Formula; Space group; Method; Remark; Result
Fe(110) on top of B-terminated TaB2(0001); -; ML-r2SCAN+rVV10; this method failed a lab check; work of separation 4.6 J/m²
monoclinic Pt2InSi2; C2/m, no. 12; ML-r2SCAN; -; formation energy -0.6 eV/atom